Pt₃Ni₂O₈ [#166]; ML-r2SCAN; direction-averaged phonon thermal conductivity of the isotopically pure crystal at 300 K from the Boltzmann transport equation with r2SCAN: 28 W m-1 K-1